Machine-learning estimates, not calculations

Crystal & Symmetry & System & Theory & Remark & Result \\
\hline
α-quartz GeO$_2$ & - & diffusion of interstitial Mo, q = +1 & ML-estimated HSE06 & - & migration barrier 0.86 eV \\
alpha-GaN & - & nitrogen divacancy & ML-HSE06 & shallow levels aren't counted & E(2+/+) - E$_{VBM}$ 2.4 eV \\
ferroelectric orthorhombic HfO$_2$ & - & complex formed by a substitutional Se impurity at the O site and a substitutional Al impurity at the Hf site & ML-HSE06 & shallow levels aren't counted & E(5+/3+) - E$_{VBM}$ 1.16 eV \\
HfZrO4 & Pc & Ba on Hf's site next to Sb on Zr's site, an ordered alloy & ML-HSE06 & shallow levels aren't counted & E(2+/+) - E$_{VBM}$ 0.61 eV \\
theta-Al$_2$O$_3$ & #12 & complex formed by Be at an interstitial site and a substitutional Na impurity at the Al site & ML-HSE06 & - & binding energy of the complex (neutral pair from neutral constituents, energy released on pairing) 10.12 eV \\
zincblende GaP & - & diffusion of Ga-site Zr via Ga vacancies, q = -2 & ML-r²SCAN & - & migration barrier 2.17 eV \\
2H-WSe2 & P63/mmc & C on Se's site next to Fe on W's site & surrogate HSE06 & shallow levels aren't counted & E(0/-) - E$_{VBM}$ 0.62 eV \\
zincblende InP & - & diffusion of interstitial Ni, q = 0 & surrogate r²SCAN & - & migration barrier 0.76 eV \\
zincblende ZnTe & - & diffusion of interstitial H, q = +1 & ML-predicted r²SCAN & - & migration barrier 0.5 eV \\
4H-SiC & #186 & complex formed by Cr at an interstitial site and a substitutional Be impurity at the Si site & surrogate HSE06 & shallow levels aren't counted & E(+/0) - E$_{VBM}$ 0.53 eV \\
cubic Sc$_2$O$_3$ & #206 & complex formed by a substitutional Se impurity at the O site and a substitutional P impurity at the Sc site & surrogate HSE06 & shallow levels aren't counted & E(0/2-) - E$_{VBM}$ 4.77 eV \\
InGaZnO4 & P2/m & Br on O's site next to Sn on Ga's site, an ordered alloy & ML-predicted HSE06 & - & binding energy of the complex ((Br$_{\mathrm{O}}$-Sn$_{\mathrm{Ga}}$)$^{2+}$ from Br$_{\mathrm{O}}^{+}$ + Sn$_{\mathrm{Ga}}^{+}$, energy released on pairing) -0.65 eV \\
2H-MoS2 & P63/mmc & Ag on Mo's site next to C on S's site & ML-predicted HSE06 & - & binding energy of the complex ((Ag$_{\mathrm{Mo}}$-C$_{\mathrm{S}}$)$^{0}$ from Ag$_{\mathrm{Mo}}^{0}$ + C$_{\mathrm{S}}^{0}$, energy released on pairing) 1.07 eV \\
bixbyite In$_2$O$_3$ & - & complex formed by H at an interstitial site and a substitutional Se impurity at the O site & surrogate HSE06 & shallow levels aren't counted & E(5+/3+) - E$_{VBM}$ 0.41 eV \\
monoclinic Ga$_2$O$_3$ & - & complex formed by H at an interstitial site and a substitutional Te impurity at the O site & ML-predicted HSE06 & shallow levels aren't counted & E(5+/3+) - E$_{VBM}$ 0.63 eV \\
ordered zincblende Si$_{0.5}$Ge$_{0.5}$ & - & diffusion of interstitial Co, q = +1 & estimated HSE06 & - & migration barrier 0.63 eV \\
hafnon (HfSiO$_4$) & - & complex formed by a substitutional Ta impurity at the Hf site and a substitutional La impurity at the Si site & ML-HSE06 & shallow levels aren't counted & E(2+/+) - E$_{VBM}$ 0.72 eV \\
zinc-blende ZnSe & F-43m & interstitial Mn next to interstitial Zn & ML-estimated HSE06 & shallow levels aren't counted & E$_{CBM}$ - E(2+/+) 0.93 eV \\
monoclinic ZrO2 & P21/c & Ga on Zr's site next to interstitial Li & ML-estimated HSE06 & - & binding energy of the complex ((Ga$_{\mathrm{Zr}}$-Li$_{\mathrm{i}}$)$^{0}$ from Ga$_{\mathrm{Zr}}^{-}$ + Li$_{\mathrm{i}}^{+}$, energy released on pairing) 0.84 eV \\
zincblende GaAs & - & complex formed by a substitutional Ti impurity at the Ga site and a substitutional Ba impurity at the Ga site & surrogate HSE06 & - & binding energy of the complex ((Ba$_{\mathrm{Ga}}$-Ti$_{\mathrm{Ga}}$)$^{-}$ from Ba$_{\mathrm{Ga}}^{-}$ + Ti$_{\mathrm{Ga}}^{0}$, energy released on pairing) 0.14 eV \\
β-Si$_3$N$_4$ & #176 & complex formed by Li at an interstitial site and a Si antisite on the N site & ML-HSE06 & - & binding energy of the complex ((Si$_{\mathrm{N}}$-Li$_{\mathrm{i}}$)$^{2-}$ from Si$_{\mathrm{N}}^{-}$ + Li$_{\mathrm{i}}^{-}$, energy released on pairing) 0.56 eV \\
wurtzite ZnO & #186 & complex formed by interstitial Zn and Li at an interstitial site & ML-estimated HSE06 & - & binding energy of the complex ((Li$_{\mathrm{i}}$-Zn$_{\mathrm{i}}$)$^{+}$ from Li$_{\mathrm{i}}^{+}$ + Zn$_{\mathrm{i}}^{2+}$ + 2 e⁻, energy released on pairing) -0.32 eV \\
Si-I & - & complex formed by vanadium at an interstitial site and a substitutional Al atom & ML-predicted HSE06 & shallow levels aren't counted & E$_{CBM}$ - E(2+/+) 1.12 eV \\
CaF2 & Fm-3m & Mg on Ca's site next to Y on Ca's site & ML-predicted HSE06 & shallow levels aren't counted & E(0/-) - E$_{VBM}$ 8.78 eV \\
wurtzite BeO & - & complex formed by a substitutional P impurity at the Be site and a substitutional Ga impurity at the Be site & surrogate HSE06 & - & binding energy of the complex ((Ga$_{\mathrm{Be}}$-P$_{\mathrm{Be}}$)$^{0}$ from Ga$_{\mathrm{Be}}^{+}$ + P$_{\mathrm{Be}}^{-}$, energy released on pairing) 1.33 eV \\
2H-WS2 & P63/mmc & Mg on W's site next to N on S's site & estimated HSE06 & - & binding energy of the complex ((Mg$_{\mathrm{W}}$-N$_{\mathrm{S}}$)$^{-}$ from Mg$_{\mathrm{W}}^{0}$ + N$_{\mathrm{S}}^{-}$, energy released on pairing) 0.58 eV \\
diamond-cubic Ge & Fd-3m & As on Ge's site next to interstitial Li & ML-HSE06 & - & binding energy of the complex (Fermi level at the valence band maximum, energy released on pairing) -0.33 eV \\
rocksalt TiC & - & diffusion of Ti-site Bi via Ti vacancies & ML-predicted r²SCAN & - & migration barrier 5.41 eV \\
rhombohedral LaAlO3 & R-3c & Ta on La's site next to a vacancy of Al & ML-HSE06 & - & binding energy of the complex ((Ta$_{\mathrm{La}}$-Vac$_{\mathrm{Al}}$)$^{3+}$ from Ta$_{\mathrm{La}}^{2+}$ + Vac$_{\mathrm{Al}}^{+}$, energy released on pairing) 0.26 eV \\
α-quartz SiO2 & P3221 & Ge on Si's site next to Te on O's site & estimated HSE06 & - & binding energy of the complex ((Ge$_{\mathrm{Si}}$-Te$_{\mathrm{O}}$)$^{0}$ from Ge$_{\mathrm{Si}}^{0}$ + Te$_{\mathrm{O}}^{0}$, energy released on pairing) 0.63 eV \\
hexagonal La$_2$O$_3$ & #164 & complex formed by Fe at an interstitial site and a substitutional Sc impurity at the La site & surrogate HSE06 & shallow levels aren't counted & E$_{CBM}$ - E(3+/2+) 3.62 eV \\
YOF & R-3m & La migration by the interstitial mechanism, rhombohedral, charge +3 & ML-predicted r²SCAN & - & migration barrier 2.34 eV \\